At the ML-DFT (r2SCAN) level, ZnPt2Y3 (Pnma, No. 62) shows a density of 8.82 g/cm³.

According to ML-r2SCAN shifted to the HSE06 gap, Ce3CuSiTe7 (P63) has a refractive index at long wavelengths of 2.94.